# Surrogate-model predictions for real and hypothetical materials

When a missing Te atom in rhombohedral ordered CdTe0.8S0.2 (R3m, No. 160) (in the growth regime where the defect forms most readily) is calculated with ML-r²SCAN with HSE06 band edges (remark: further charges may be stable), the E_form (E_F at midgap) is 1.17 eV.
We ran ML-r²SCAN with HSE06 band edges on Sn on the Mg site in tetragonal Ag2MgSnS4 (I-42m, No. 121) (in the growth regime where the defect forms most readily) (remark: further charges may be stable) and found that its E_form (E_F at midgap) is 0.92 eV.
When a substitutional F impurity at the Te site in triclinic Tl3SiTe3 (P-1, No. 2) is calculated with an ML model of the study of a defect (r²SCAN, against HSE06's band edges, with one trapped carrier's self-interaction removed) (remark: further charges may be stable), the defect formation energy E_f (E_F at midgap, most favorable chemical potentials) is 0.95 eV.
We ran ML-r²SCAN with HSE06 band edges on interstitial C in MgGeO3 (P-1) (in the growth that favours it most) (remark: further charges may be stable) and found that its E_form (E_F at midgap) is 3.66 eV.
We ran ML-r²SCAN with HSE06 band edges on interstitial H in Sn7GeRuO8 (F-43m) (in the growth that favours it most) (remark: further charges may be stable) and found that its E_form (E_F at midgap) is 0.75 eV.
When Sn on Ga's site in GaSb (P63mc) (in the growth that favours it most) is calculated with ML-r²SCAN+rVV10 with HSE06 band edges (remark: further charges may be stable), the E_form (E_F at midgap) is 0.58 eV.
We ran ML-r²SCAN with HSE06 band edges on a missing O atom in triclinic Hf4HgGeO11 (P-1, No. 2) (in the growth regime where the defect forms most readily) (remark: further charges may be stable) and found that its E_form (E_F at midgap) is 1.75 eV.
When a substitutional Cr impurity at the Bi site in monoclinic Sr2ZnBiP (P2_1/m, No. 11) (in the growth regime where the defect forms most readily) is calculated with ML-r²SCAN+rVV10 with HSE06 band edges (remark: further charges may be stable), the E_form (E_F at midgap) is 2.22 eV.